Estimates, from a fitted model

For each compound: ML-estimated a lattice parameter [Å]; ML-estimated volume per atom [Å³/atom]
Y4Ge2S3O7 (I41/amd): 10.51 15.12
TbTaAsO (P4/nmm): 3.774 16.81
MgZnTeF (P4/nmm): 3.936 19.33
Pd0.8Fe0.2 (Fm-3m): 4.221 14.33
Mg0.94Zn0.06HF (P42/mnm): 4.603 10.02
SmAuB (P63/mmc): 4.376 17.45
Rh7Sn4P6 (Im-3m): 6.86 15.84
LaSi3Pd2 (P6/mmm): 6.267 17.71
K2Sn0.7Ti0.3H6O6 (R-3): 8.81 10.82
Re0.15W0.85O3 (P4/nmm): 5.651 13.96
Ag2GeF6 (Fm-3m): 7.12 13.96
Nd2Zr1.99Ti0.01O7 (Fd-3m): 10.83 13.83
La1.2Sr1.9Ba0.8IrO7.35 (R-3m): 6.029 14.96
Lu8.38PdCd4.62 (P63/mmc): 8.80 25.1
Cs2SnI5.67Cl0.33 (Fm-3m): 11.57 43.7
Rb3Al2Mo5O16 (P-3m1): 6.201 15.68
Ta6Ni16Ge7 (Fm-3m): 8.83 12.90
TlP (Pm-3m): 4.832 24.9
Pb0.01Bi0.29Sn1.7Te2.96Yb0.04 (R-3m): 4.611 32.0
SmNi0.7176Pt0.0624Bi2.08 (P4/nmm): 4.820 25.1
TbBV2O8 (I41/amd): 7.37 12.28
RhAlO3 (R-3c): 4.948 9.31
Pr4S3NBr3 (P63mc): 10.09 25.3
Er2NiO4 (Fd-3m): 6.170 11.94